Estimated by a model fitted to DFT

ML-predicted HSE06 run on diamond cubic elemental silicon, defect pair of a C interstitial defect and a Cr interstitial defect finished: binding energy (positive if they attract) (C_i(-1) + Cr_i(+1) → C_i–Cr_i(0)) = 2.08 eV
surrogate HSE06 run on HfZrO4 (Pc), C on O's site next to I on O's site, an ordered alloy finished: binding energy (positive if they attract) (C_O(+4) + I_O(+1) → C_O–I_O(+5)) = 0.06 eV
ML-predicted HSE06 run on ferroelectric orthorhombic hafnium dioxide, defect pair of a Mg-for-Hf substitution and a Si-for-O substitution (remark: shallow levels aren't counted) finished: transition level above valence band (0/-2) = 3.61 eV
ML-estimated HSE06 run on alpha-quartz silicon dioxide, defect pair of a S-for-O substitution and a Sb-for-Si substitution finished: binding energy (positive if they attract) (S_O(0) + Sb_Si(-1) → S_O–Sb_Si(-1)) = 1.24 eV
estimated HSE06 run on hexagonal gallium(III) nitride, defect pair of an O-for-N substitution and a Te-for-N substitution finished: binding energy (positive if they attract) (O_N(+1) + Te_N(+1) → O_N–Te_N(+2)) = -0.26 eV
ML-estimated HSE06 run on 4H-carborundum, defect pair of a Ni-for-C substitution and a H interstitial defect finished: binding energy (positive if they attract) (Ni_C(+1) + H_i(+1) → Ni_C–H_i(+2)) = 0.45 eV
surrogate r2SCAN run on GaP (F-43m), Se migration by the interstitial mechanism, zinc-blende, charge +1 finished: migration barrier = 1.05 eV
ML-predicted HSE06 run on sinoite (disilicon dinitride oxide), defect pair of a Mg-for-Si substitution and an O-on-N antisite defect finished: binding energy (positive if they attract) (Fermi level at the conduction band's bottom) = -1.34 eV
estimated HSE06 run on hexagonal boron nitride, defect pair of a Cd-for-B substitution and a Mg-for-B substitution finished: binding energy (positive if they attract) (Cd_B(0) + Mg_B(0) → Cd_B–Mg_B(0)) = 1.39 eV
surrogate HSE06 run on rhombohedral LaAlO3 (R-3c), Y on Al's site next to interstitial Cu finished: binding energy (positive if they attract) (Y_Al(0) + Cu_i(+2) → Y_Al–Cu_i(+2)) = 0.15 eV
ML-HSE06 run on alpha-aluminium oxide, defect pair of a Nb-for-Al substitution and a H interstitial defect (remark: shallow levels aren't counted) finished: transition level above valence band (+1/0) = 4.7 eV
ML-predicted HSE06 run on zinc-blende Si0.5Ge0.5 (F-43m, #216), defect pair of a Be-for-Ge substitution and an I-for-Ge substitution, chemically ordered alloy (remark: shallow levels aren't counted) finished: transition level above valence band (+1/0) = 0.88 eV
ML-HSE06 run on baddeleyite (zirconium oxide), defect pair of a Be-for-Zr substitution and a Cl-for-O substitution finished: binding energy (positive if they attract) (between neutral defects) = 5.44 eV
ML-predicted HSE06 run on zinc-blende ZnSe (F-43m, #216), defect pair of a Se vacancy and a Cu interstitial defect finished: binding energy (positive if they attract) (Fermi level at mid-gap) = 0.65 eV
ML-HSE06 run on zincite (zinc(II) oxide), defect pair of a Mg-for-Zn substitution and a Sc-for-Zn substitution finished: binding energy (positive if they attract) (Fermi level at the conduction band's bottom) = 0.02 eV
surrogate HSE06 run on hexagonal lanthanum(III) oxide (P-3m1, #164), defect pair of a C-for-La substitution and a Cr interstitial defect (remark: shallow levels aren't counted) finished: transition level below conduction band (-3/-4) = 0.75 eV
ML-predicted r2SCAN run on TiO2 (P42/mnm), Ge migration by the interstitial mechanism, rutile, charge 0 finished: migration barrier = 0.85 eV
ML-predicted HSE06 run on cubic diamond (carbon), defect pair of a C vacancy and a Ni interstitial defect finished: binding energy (positive if they attract) (v_C(0) + Ni_i(+1) → v_C–Ni_i(+1)) = 4.95 eV
ML-HSE06 run on fluorite calcium difluoride, defect pair of a Ga-for-F substitution and a Ti-for-Ca substitution finished: binding energy (positive if they attract) (Ga_F(-1) + Ti_Ca(+1) → Ga_F–Ti_Ca(0)) = 2.18 eV
surrogate HSE06 run on rutile stannic oxide (P42/mnm, #136), defect pair of a W-for-Sn substitution and a Ni interstitial defect finished: binding energy (positive if they attract) (W_Sn(0) + Ni_i(0) → W_Sn–Ni_i(0)) = 0.54 eV
ML-HSE06 run on β-Si3N4 (P63/m), Ge on Si's site next to Mn on Si's site finished: binding energy (positive if they attract) (Fermi level at mid-gap) = 0.03 eV
ML-estimated HSE06 run on rutile GeO2 (P42/mnm), C on O's site next to N on O's site finished: binding energy (positive if they attract) (C_O(-1) + N_O(-1) → C_O–N_O(-2)) = -0.29 eV
surrogate r2SCAN run on CdTe (F-43m), N migration by the vacancy mechanism, zinc-blende, on Te's site, paired with a vacancy of Te, charge +2 finished: migration barrier = 1.37 eV
ML-estimated HSE06 run on wurtzite AlN (P63mc), Zn on Al's site next to interstitial O finished: binding energy (positive if they attract) (Zn_Al(-1) + O_i(-2) → Zn_Al–O_i(-3)) = -0.91 eV